## P63/mmc K3Bi(10-10) on Fd-3m Si(100)
ML-r²SCAN+rVV10 results
remark: this method failed a lab check
work of separation: 1.03 J/m²

## melt-quenched amorphous Se-Sb-As (25 at.% Sb and 11 at.% As, balance Se)
ML-r²SCAN+D3 results
remark: a learned potential made the glass
formation energy: -0.10 eV/atom

## cadmium aluminate (CdAl2O4) (P2_1, monoclinic)
ML-r²SCAN results
hole mass: 5.9 m_e

## Mn4SbTe4 (I-4, tetragonal)
ML-r²SCAN+rVV10 results
energy of formation: -0.35 eV per atom

## Al9Ca9Mg2(111) surface (Pm-3m, cubic)
ML-RPBE results
adsorption energy of H by RPBE: -0.54 eV

## BaCa2La2O14PbSi3 (P2_1/c, monoclinic)
ML-r²SCAN results
mean linear thermal expansion at 300 K: 8.6 ppm/K

## LaO6Rb3Sb2(0001) surface (P-3m1, trigonal)
ML-r²SCAN results
ionization potential: 3.80 eV

## Dy2MnO6Tc (P2_1/c, monoclinic)
ML-r²SCAN+U results
remark: without LO-TO splitting
top optical phonon: 658 cm⁻¹

## β-Al1.25In0.25Ga0.5O3/β-Al1.5In0.25Ga0.25O3 heterostructure grown on β-Al0.5In0.25Ga1.25O3(010)
an ML model of a dielectric-dependent hybrid+SOC results
remark: this method failed a lab check
electron barrier from the first layer into the second: 0.22 eV

## ZrCrAsO6 (P42nm)
ML-r²SCAN+U results
bulk modulus: 226 GPa

## C2/m Sr2Ru3O10(10-1) on Amm2 BaTiO3(100)
ML-r²SCAN+rVV10 with HSE06 band edges results
remark: this method failed a lab check
electron barrier: 1.74 eV

## Pt2Si(112) (I4/mmm) deposited on BaS(100) (Fm-3m), coincidence cell 2
ML-r²SCAN+rVV10 with HSE06 band edges results
remark: this method failed a lab check
electron barrier: 1.10 eV

## Sr0.5Pb0.5Sn0.5Ti0.5O3/KTa0.5Sb0.5O3 heterostructure grown on K0.5Ag0.5NbO3(001)
an ML model of a dielectric-dependent hybrid+SOC results
remark: this method failed a lab check
hole barrier from the first layer into the second: 1.21 eV

## melt-quenched amorphous aluminum silicon calcium boron oxide (Al0.44Si0.28Ca0.15B0.13O1.565)
ML-r²SCAN results
remark: a learned potential made the glass
static dielectric constant: 6.76

## AsFr2NaO4(101) surface (P2_1/m, monoclinic)
ML-r²SCAN results
ionization potential: 4.30 eV

## B2CCo2Tm (I4/mmm, tetragonal)
ML-PBEsol+SOC results
resistivity at 300 K: 29.7 μΩ cm